Estimates for ideal, clean interfaces

Formula; Theory; Remark; Result
R-3m CuRhO2(01-12) covered by Fm-3m titanium carbide (100); ML-r2SCAN+rVV10; this method failed a lab check: work of separation; work of separation per unit area 2.7 J/m²
Pnma zirconium monogermanide (110) covered by P4/nmm CuMnAs(001); ML-r2SCAN+rVV10; -; work of separation per unit area 2.8 J/m²
AgMg(110) on MoN-terminated molybdenum mononitride (11−20); ML-r2SCAN+rVV10; this method has passed no lab check, and failed one on pairs that react; interface separation energy 2.3 J/m²
Pnma Ru2Si(010) covered by P63/mmc tantalum disulfide (0001); ML-r2SCAN+rVV10; -; work of separation per unit area 1.7 J/m²
P4/mbm Nb3B2(100) on Pnma NiSi(011); ML-r2SCAN+rVV10; -; work of separation per unit area 4.4 J/m²
I4/mmm Gd2BiO2(103) on I4/mcm Zr2Si(101); ML-r2SCAN+rVV10; -; work of separation per unit area 2.2 J/m²
P-62m tantalum nitride (11-20) covered by Fm-3m titanium carbide (100); ML-r2SCAN+rVV10; -; work of separation per unit area 1.6 J/m²
F-43m aluminum arsenide (110) covered by I4/m Ti5Se4(110); ML-r2SCAN+rVV10; this method failed a lab check: work of separation; work of separation per unit area 0.6 J/m²
Cc gallium(III) selenide (010) covered by R-3c LaCuO3(11-20); ML-r2SCAN+rVV10; this method failed a lab check: work of separation; work of separation per unit area 1.1 J/m²
Pnnm chromium tetraboride (100) covered by Fm-3m copper(100); ML-r2SCAN+rVV10; -; work of separation per unit area 3.5 J/m²
P63mc cadmium selenide (0001)A covered by Im-3m cesium(111); ML-r2SCAN+rVV10; this method failed a lab check: work of separation; work of separation per unit area 0.9 J/m²
P21/m niobium triselenide (001) covered by Pm-3m scandium trialuminide (110); ML-r2SCAN+rVV10; -; work of separation per unit area 1.7 J/m²
Pm-3n trimolybdenum silicide (111) covered by P6/mmm yttrium disilicide (11-20); ML-r2SCAN+rVV10; -; work of separation per unit area 3.7 J/m²
Pnma palladium monosilicide (011) covered by Im-3m molybdenum(110); ML-r2SCAN+rVV10; -; work of separation per unit area 3.7 J/m²
P63mc GaN(11-20) on I41/amd TiO2(101); ML-r2SCAN+rVV10; -; work of separation per unit area 0.9 J/m²
Fm-3m Pt(111) on I-42m Zr3GeO8(001); ML-r2SCAN+rVV10; this method failed a lab check: work of separation; work of separation per unit area 1.2 J/m²